Ga3ZnTh2 (space group Fmmm)
functional: ML-r2SCAN+rVV10
rigidity modulus: 72 GPa

amorphous Sn61Si28Co11 oxide
functional: ML-r2SCAN+rVV10
remark: a learned potential made the glass
elastic modulus: 97 GPa

SnCr2Na2Se6 (space group C2/m)
functional: ML-r2SCAN
bulk modulus K: 39.6 GPa

Sr2Te2Se6 (space group P21/c)
functional: ML-r2SCAN+rVV10
mh: 0.83 m_0

ordered ThTe0.5Se1.5 (120) (space group Pmn2_1)
functional: ML-r2SCAN+rVV10
valence band maximum below the vacuum level: 5.42 eV

ReSi contact to CdTe(001)
functional: ML-r2SCAN
interfacial energy: 1.65 J m⁻²

In0.625Al0.375As0.8125Sb0.1875/AlxGa1−xSb (x = 0.25) interface, (110) orientation, at the in-plane lattice constant of InAs
functional: ML-HSE06 + spin-orbit coupling
remark: this method failed a lab check
conduction band offset (Al0.25Ga0.75Sb relative to In0.625Al0.375As0.8125Sb0.1875): 0.73 eV

amorphous In63Hf22Zn8Ge7 oxide
functional: ML-r2SCAN+rVV10
remark: a learned potential made the glass
volumetric mass density: 7.25 g/cm^3